According to ML-HSE06 + spin-orbit coupling, AlAs0.625P0.375/Al0.1875Ga0.8125As0.9375Sb0.0625 on In0.125Al0.875As(001) (remark: this method failed a lab check) has an electron barrier from the first layer into the second of 0.13 eV. At the ML-HSE06 + spin-orbit coupling level, Zn0.4375Cd0.5625Se/InAs0.5P0.5 on ZnTe(001) (remark: this method failed a lab check) shows an electron barrier from the first layer into the second of -0.23 eV. At the ML-HSE06 + spin-orbit coupling level, Ga0.75Al0.25As/Al0.9375Ga0.0625As0.875P0.125, strained to In0.375Ga0.625As (110) (remark: this method failed a lab check) shows an electron barrier from the first layer into the second of 0.34 eV. According to ML-HSE06 + spin-orbit coupling, AlP0.625As0.375/Ga0.75Al0.25As, strained to In0.3125Ga0.6875As0.5P0.5 (001) (remark: this method failed a lab check) has an electron barrier from the first layer into the second of 0.35 eV. At the ML-HSE06 + spin-orbit coupling level, In0.1875Ga0.8125P0.8125Sb0.1875/Al0.3125Ga0.6875As0.75P0.25 on Zn0.25Mg0.75S(110) (remark: this method failed a lab check) shows an electron barrier from the first layer into the second of 0.08 eV. According to ML-HSE06 + spin-orbit coupling, In0.0625Ga0.9375As0.4375P0.5625/Ge, strained to Ge (110) (remark: this method failed a lab check) has an electron barrier from the first layer into the second of -0.17 eV. At the ML-HSE06 + spin-orbit coupling level, Ga0.875In0.125P/AlP, strained to GaP (001) (remark: this method failed a lab check) shows an electron barrier from the first layer into the second of -0.58 eV. At the ML-HSE06 + spin-orbit coupling level, Zn0.9375Mg0.0625O/Ga0.6875Al0.3125N, strained to GaN (0001) (remark: this method failed a lab check) shows an electron barrier from the first layer into the second of 0.64 eV.